Within ML-r²SCAN, monoclinic Lu2Cu4O5 (space group P21/m, monoclinic) (remark: without LO-TO splitting) is found to have a highest-frequency Γ mode without LO–TO splitting of 696 cm-1.
Within ML-r2SCANh, LaErSc2O8 (space group Cm) (remark: without LO-TO splitting) is found to have a highest-frequency Γ mode without LO–TO splitting of 944 cm-1.
Within ML-r2SCAN+U, tetragonal Ba2HgMoO6 (space group I4/m, tetragonal) (remark: without LO-TO splitting) is found to have a highest-frequency Γ mode without LO–TO splitting of 773 cm-1.
monoclinic K5Cu3O4 (space group P21, monoclinic) was studied in ML-r2SCAN+U (remark: without LO-TO splitting), where its highest-frequency Γ mode without LO–TO splitting equals 667 cm-1.
Within ML-r2SCAN+rVV10, InAlSeS2 (space group Cmc21) (remark: without LO-TO splitting) is found to have a highest-frequency Γ mode without LO–TO splitting of 475 cm-1.
Within ML-r2SCAN+rVV10, monoclinic (BrO2)BF4 (space group Cc, monoclinic) (remark: without LO-TO splitting) is found to have a highest-frequency Γ mode without LO–TO splitting of 1303 cm-1.
orthorhombic Ba2ZnSnO5 (space group Cmc21, orthorhombic) was studied in ML-r²SCAN (remark: without LO-TO splitting), where its highest-frequency Γ mode without LO–TO splitting equals 616 cm-1.
NiAl2O4 (space group Pnma) was studied in ML-PBEsol+U (remark: without LO-TO splitting), where its highest-frequency Γ mode without LO–TO splitting equals 792 cm-1.
Within ML-r2SCANh, orthorhombic RaTa6O16 (space group Fmmm, orthorhombic) (remark: without LO-TO splitting) is found to have a highest-frequency Γ mode without LO–TO splitting of 945 cm-1.
Within ML-r²SCAN, monoclinic LiAl14CdSi7Hg7Sb29 (space group Cc, monoclinic) (remark: without LO-TO splitting) is found to have a highest-frequency Γ mode without LO–TO splitting of 384 cm-1.
C5H11NO5 (space group Cc) was studied in ML-r2SCANh (remark: without LO-TO splitting), where its highest-frequency Γ mode without LO–TO splitting equals 3393 cm-1.
Within ML-r2SCAN+rVV10, monoclinic Pb3ZrS2Cl6 (space group P21/c, monoclinic) (remark: without LO-TO splitting) is found to have a highest-frequency Γ mode without LO–TO splitting of 365 cm-1.